Estimated by a model fitted to DFT

ML-r2SCAN+rVV10 gives cubic HoTl(110) on top of rhombohedral Ni3C(10-14) an ideal work of separation of 3.46 J/m2.

ML-r2SCAN+rVV10 gives rhombohedral Pd20Te7(01-12) on top of hexagonal Pt2Si3(10-10) an ideal work of separation of 2.54 J/m2.

ML-r2SCAN+rVV10 predicts that cubic Xe(110) on top of cubic GaAs(100) has an ideal work of separation of 0.17 J/m2.

ML-r2SCAN+rVV10 gives tetragonal CuAl2(211) on top of cubic Sc3InN(110) an ideal work of separation of 2.25 J/m2.